1. hexagonal Zr2PdPtGa2 [P-6m2]: ML-r2SCAN meta-GGA Drude plasma frequency 4.4 eV
2. tetragonal La2PtZn3In4 [P-4m2]: ML-r2SCAN meta-GGA Drude plasma frequency 4.6 eV
3. Mg4Au3Sn [Immm]: ML-r2SCAN meta-GGA Drude plasma frequency 6.9 eV
4. cubic ZrPdAgIn [F-43m]: ML-r2SCAN meta-GGA Drude plasma frequency 3.9 eV
5. tetragonal Ba2CuNb4Sb3 [P-4m2]: ML-r2SCAN meta-GGA Drude plasma frequency 2.5 eV
6. tetragonal Sc5MnIn6Ni5 [I4/mmm]: ML-r2SCAN meta-GGA Drude plasma frequency 3.2 eV
7. orthorhombic MgAg5Sn5As7 [C2221]: ML-r2SCAN meta-GGA Drude plasma frequency 1.8 eV
8. tetragonal Li2Ga7Ge [P-4m2]: ML-r2SCAN meta-GGA Drude plasma frequency 5.4 eV
9. orthorhombic Ca3Cu3Ge [Cmcm]: ML-r2SCAN meta-GGA Drude plasma frequency 2.9 eV
10. rhombohedral Sc2Zr2Ir3 [R-3m]: ML-r2SCAN meta-GGA Drude plasma frequency 3.9 eV
11. rhombohedral NiPd2Ag2 [R-3m]: ML-r2SCAN meta-GGA Drude plasma frequency 6.0 eV
12. orthorhombic Y2CoOs3Si4 [C222]: ML-r2SCAN meta-GGA Drude plasma frequency 4.1 eV
13. tetragonal YHfCo2 [P4/mmm]: ML-r2SCAN meta-GGA Drude plasma frequency 4.3 eV
14. tetragonal Ba2Zn7In [P-4m2]: ML-r2SCAN meta-GGA Drude plasma frequency 4.4 eV
15. orthorhombic Fe2CoNi3 [Cmmm]: ML-r2SCAN meta-GGA Drude plasma frequency 6.5 eV
16. Ta3Ga [P42/n]: ML-r2SCAN meta-GGA Drude plasma frequency 2.1 eV
17. tetragonal Sc6Zn3Si13Mo4Pd9 [P4mm]: ML-r2SCAN meta-GGA Drude plasma frequency 2.4 eV
18. trigonal BaSrLiZn3Sn4 [P3]: ML-r2SCAN meta-GGA Drude plasma frequency 2.9 eV
19. La2AuIn7 [P4mm]: ML-r2SCAN meta-GGA Drude plasma frequency 2.9 eV
20. orthorhombic LaInAu3 [Cmce]: ML-r2SCAN meta-GGA Drude plasma frequency 3.8 eV
21. cubic MgCuSb [F-43m]: ML-r2SCAN meta-GGA Drude plasma frequency 2.2 eV
22. monoclinic Ag4SF2 [P21/c]: ML-r2SCAN+U+rVV10 Drude plasma frequency 0.8 eV
23. monoclinic Sc3GaO [C2/m]: ML-r2SCAN meta-GGA Drude plasma frequency 2.2 eV
24. orthorhombic TbFe6Pb6 [Cmcm]: ML-r2SCAN meta-GGA Drude plasma frequency 3.1 eV
25. Mg4Ru2AlSi [P-6m2]: ML-r2SCAN meta-GGA Drude plasma frequency 4.9 eV
26. tetragonal MnZnCu3Ni16O [I-4m2]: ML-r2SCAN meta-GGA Drude plasma frequency 3.9 eV
27. orthorhombic Sc2Ni2Mg3 [Cmcm]: ML-r2SCAN meta-GGA Drude plasma frequency 3.7 eV
28. Al2RhZn [Fm-3m]: ML-r2SCAN meta-GGA Drude plasma frequency 6.8 eV
29. TiFeCuGa [F-43m]: ML-r2SCAN meta-GGA Drude plasma frequency 3.6 eV
30. rhombohedral CaYSi2Ni2 [R3m]: ML-r2SCAN meta-GGA Drude plasma frequency 4.6 eV
31. SrV6P4 [P-6m2]: ML-r2SCAN meta-GGA Drude plasma frequency 1.8 eV
32. monoclinic Th6TeSe2S3 [C2/m]: ML-r2SCAN meta-GGA Drude plasma frequency 2.9 eV